an ML model of the study of a defect (r²SCAN, against HSE06's band edges) gives the Ni$_{Al}$ defect in Al$_{4}$C$_{2}$SeS in I$\bar{4}$ (remark: further charges may be stable) a defect's formation energy in mid-gap, under the growth that favours it of 3.3 eV.

an ML model of the study of a defect (r²SCAN, against HSE06's band edges) gives the H$_{i}$ defect in BiNbO$_{4}$ in P$\bar{1}$ (remark: further charges may be stable) a defect's formation energy in mid-gap, under the growth that favours it of 0.2 eV.

ML-r²SCAN with HSE06 band edges gives I on O's site in ScAl3O6 in R-3 (in the growth that favours it most) (remark: further charges may be stable) a formation energy with Fermi level in mid gap of 4.5 eV.

ML-r²SCAN+rVV10 with HSE06 band edges gives the Eu$_{Ga}$ defect in HgGa$_{4}$Sb$_{4}$Te in R3m (Δμ at the growth limit of lowest defect ΔH$_{f}$) (remark: further charges may be stable) a formation energy with Fermi level in mid gap of 2.1 eV.